{"compound": "CuZn(110) deposited on calcium molybdate (001) (scheelite structure)", "method": "ML-r2SCAN+rVV10 with HSE06 band edges", "n-type Schottky barrier height [eV]": 0.6}
{"compound": "indium(101) deposited on BaO-terminated barium stannate (001) (cubic perovskite structure)", "method": "ML-r2SCAN+rVV10 with HSE06 band edges", "n-type Schottky barrier height [eV]": -0.5}
{"compound": "Cd(0001) on MgF2(100) (rutile structure)", "method": "ML-r2SCAN+rVV10 with HSE06 band edges", "n-type Schottky barrier height [eV]": 1.9}
{"compound": "TiAl(101) on In2O3(01−12) (corundum structure)", "method": "ML-r2SCAN+rVV10 with HSE06 band edges", "n-type Schottky barrier height [eV]": -0.7}
{"compound": "aluminum(111) deposited on Hf-terminated strontium hafnate (101) (orthorhombic perovskite structure)", "method": "ML-r2SCAN+rVV10 with HSE06 band edges", "n-type Schottky barrier height [eV]": 1.9}
{"compound": "hafnium(0001) deposited on tantalum pentoxide (100) (B-type pentoxide structure)", "method": "ML-r2SCAN+rVV10 with HSE06 band edges", "n-type Schottky barrier height [eV]": 0.7}
{"compound": "Ir(001) on KMgF3(110) (cubic perovskite structure)", "method": "ML-r2SCAN+rVV10 with HSE06 band edges", "n-type Schottky barrier height [eV]": 4.1}
{"compound": "ruthenium aluminide (110) deposited on tin dioxide (100) (rutile structure)", "method": "ML-r2SCAN+rVV10 with HSE06 band edges", "n-type Schottky barrier height [eV]": -0.4}
{"compound": "Pb(111) on MgGa2O4(001) (spinel structure)", "method": "ML-r2SCAN+rVV10 with HSE06 band edges", "n-type Schottky barrier height [eV]": 1.3}
{"compound": "magnesium(0001) deposited on silica(111) (α-cristobalite structure)", "method": "ML-r2SCAN+rVV10 with HSE06 band edges", "n-type Schottky barrier height [eV]": 3.5}
{"compound": "thallium(0001) deposited on lanthanum oxyorthosilicate (−101) (X1 oxyorthosilicate structure)", "method": "ML-r2SCAN+rVV10 with HSE06 band edges", "n-type Schottky barrier height [eV]": 2.5}
{"compound": "Ru(0001) on LiTaO3(11−20) (lithium niobate structure)", "method": "ML-r2SCAN+rVV10 with HSE06 band edges", "n-type Schottky barrier height [eV]": 1.7}
{"compound": "tin(100) deposited on strontium hafnate (001) (orthorhombic perovskite structure)", "method": "ML-r2SCAN+rVV10 with HSE06 band edges", "n-type Schottky barrier height [eV]": 1.9}
{"compound": "Pt3Sn(111) deposited on hafnium oxide (210) (polar orthorhombic hafnia structure)", "method": "ML-r2SCAN+rVV10 with HSE06 band edges", "n-type Schottky barrier height [eV]": 3.2}
{"compound": "V(110) on LiNbO3(11−20) (lithium niobate structure)", "method": "ML-r2SCAN+rVV10 with HSE06 band edges", "n-type Schottky barrier height [eV]": 0.7}
{"compound": "calcium(111) deposited on Pb-terminated lead titanate (100) (tetragonal perovskite structure)", "method": "ML-r2SCAN+rVV10 with HSE06 band edges", "n-type Schottky barrier height [eV]": 0.5}
{"compound": "potassium(110) deposited on gallium oxide (010) (β-gallia structure)", "method": "ML-r2SCAN+rVV10 with HSE06 band edges", "n-type Schottky barrier height [eV]": 0.5}
{"compound": "chromium(110) deposited on silicon nitride (0001) (β-silicon nitride structure)", "method": "ML-r2SCAN+rVV10 with HSE06 band edges", "n-type Schottky barrier height [eV]": 3.5}
{"compound": "tin(100) deposited on magnesium tungstate (010) (wolframite structure)", "method": "ML-r2SCAN+rVV10 with HSE06 band edges", "n-type Schottky barrier height [eV]": 0.9}
{"compound": "Mo(110) on ZrO2(100) (polar orthorhombic hafnia structure)", "method": "ML-r2SCAN+rVV10 with HSE06 band edges", "n-type Schottky barrier height [eV]": 1.4}
{"compound": "rhodium(001) deposited on lithium fluoride (001) (rock salt structure)", "method": "ML-r2SCAN+rVV10 with HSE06 band edges", "n-type Schottky barrier height [eV]": 6.4}
{"compound": "palladium(111) deposited on magnesium fluoride (100) (rutile structure)", "method": "ML-r2SCAN+rVV10 with HSE06 band edges", "n-type Schottky barrier height [eV]": 3.2}
{"compound": "cobalt aluminide (110) deposited on aluminum phosphate (10−12) (berlinite structure)", "method": "ML-r2SCAN+rVV10 with HSE06 band edges", "n-type Schottky barrier height [eV]": 2.9}
{"compound": "CuZn(110) deposited on boron arsenide (110) (zinc blende structure)", "method": "ML-r2SCAN+rVV10 with HSE06 band edges", "n-type Schottky barrier height [eV]": 1.5}
{"compound": "Ti(0001) on BN(0001) (layered boron nitride structure)", "method": "ML-r2SCAN+rVV10 with HSE06 band edges", "n-type Schottky barrier height [eV]": 2.6}
{"compound": "aluminum(111) deposited on bismuth oxide (−101) (bismite structure)", "method": "ML-r2SCAN+rVV10 with HSE06 band edges", "n-type Schottky barrier height [eV]": 1.1}
{"compound": "cerium(001) deposited on tungsten trioxide (010) (monoclinic tungsten trioxide structure)", "method": "ML-r2SCAN+rVV10 with HSE06 band edges", "n-type Schottky barrier height [eV]": -0.1}
{"compound": "rhenium(0001) deposited on lithium metasilicate (100) (lithium metasilicate structure)", "method": "ML-r2SCAN+rVV10 with HSE06 band edges", "n-type Schottky barrier height [eV]": 3.1}
{"compound": "Cu3Au(111) deposited on magnesium carbonate (10−14) (calcite structure)", "method": "ML-r2SCAN+rVV10 with HSE06 band edges", "n-type Schottky barrier height [eV]": 3.0}
{"compound": "zirconium(0001) deposited on indium tantalate (010) (wolframite structure)", "method": "ML-r2SCAN+rVV10 with HSE06 band edges", "n-type Schottky barrier height [eV]": 1.1}
{"compound": "Cr(110) on GeO2(100) (rutile structure)", "method": "ML-r2SCAN+rVV10 with HSE06 band edges", "n-type Schottky barrier height [eV]": 0.2}
{"compound": "CuPd(110) deposited on scandium disilicate (110) (thortveitite structure)", "method": "ML-r2SCAN+rVV10 with HSE06 band edges", "n-type Schottky barrier height [eV]": 2.3}